Crystal & Symmetry & Functional & Result \\
\hline
Cr₂Mn₄MgO₁₂ & C2 & ML-DFT (r2SCAN) & lead of parallel spins over the best other order -6 meV per magnetic atom \\
SrBa₃TeO₆ & R-3c & ML-DFT (r2SCAN) & vibrational free energy (200 K) 23 meV/atom \\